Properties predicted by machine learning for known or invented materials

ML-DFT (r2SCAN) predicts that AsRh3Sr3 (Cmcm, #63) has a product of electrical resistivity ρ and carrier mean free path λ of 30.3 ×10⁻¹⁶ Ω m².

ML-DFT (r2SCAN) predicts that Sc5Zr (C2/m) has a product of electrical resistivity ρ and carrier mean free path λ of 20.4 ×10⁻¹⁶ Ω m².

ML-DFT (r2SCAN) predicts that Fe3Nb2Ti18Y (R-3m, #166) has a product of electrical resistivity ρ and carrier mean free path λ of 25.7 ×10⁻¹⁶ Ω m².

ML-r2SCAN+U gives O12Ru4Zn3 (Im-3, #204) a product of electrical resistivity ρ and carrier mean free path λ of 38.8 ×10⁻¹⁶ Ω m².

ML-DFT (r2SCAN) predicts that Ga3Ir4MnSc2 (P-4m2, #115) has a product of electrical resistivity ρ and carrier mean free path λ of 27.5 ×10⁻¹⁶ Ω m².

ML-DFT (r2SCAN) predicts that Sc2NbWC3H (R-3m, #166) has a product of electrical resistivity ρ and carrier mean free path λ of 20.8 ×10⁻¹⁶ Ω m².

ML-DFT (r2SCAN) gives Zr2Zn2P3 (Cmcm) a product of electrical resistivity ρ and carrier mean free path λ of 23.4 ×10⁻¹⁶ Ω m².

ML-DFT (r2SCAN) gives Eu3Si6YbZn6 (R-3, #148) a product of electrical resistivity ρ and carrier mean free path λ of 35.3 ×10⁻¹⁶ Ω m².